# ML estimates for real and hypothetical materials

ML-hybrid DFT (HSE06) run on K5AlO4 [Pbca] finished: predicted band gap = 3.8 eV